| formula | space group | functional | electron effective mass [m_e] |
|---|---|---|---|
| LiIn2IrPdSe6 | Pbca, No. 61 | ML-DFT-r2SCAN | 0.75 |
| caesium difluorophosphate | Pnma, No. 62 | ML-DFT-r2SCAN | 0.53 |
| BiGa2VO8 | Cmmm | ML-DFT-r2SCAN | 0.50 |
| beryllium arsenide | Ia-3, No. 206 | ML-HSE06 with spin-orbit coupling where it matters, over all directions | 0.32 |